Approximate values from a learned model for possibly hypothetical materials (not calculations):

Q: What does ML-HSE06 + SOC give for the interface of InxAl1−xSb (x = 0.1875) with In0.375Al0.625As0.5Sb0.5 on In0.75Ga0.25As(001) (remark: this method failed a lab check)?
A: The ΔE_c (In0.375Al0.625As0.5Sb0.5 relative to In0.1875Al0.8125Sb) is -0.10 eV.